Approximate values from a learned model for known or invented materials:

LaAsSe (space group Pnma), (012) surface plane by ML-DFT (r2SCAN) -> E_surf 0.66 J/m^2
Sr2O(AsO4) (space group I4_1/amd), (001) surface plane by ML-DFT (r2SCAN) -> E_surf 0.64 J/m^2
La4Sb3 (space group I-43d), (310) surface plane by ML-r2SCAN+rVV10 -> E_surf 1.04 J/m^2
Mn3CoGe2 (space group P-6m2), (20-21) surface plane by ML-DFT (r2SCAN) -> E_surf 1.25 J/m^2